Neural-network predictions for materials that may not exist (not simulated directly)

In6NiCa (space group Pm-3, no. 200) / ML-r2SCAN / VLT (10 nm film) 17.4 %
CaO2 (001)/BaTe (100) / ML-r2SCAN+rVV10 with HSE06 band edges / CBO (CaO2 − BaTe) 0.98 eV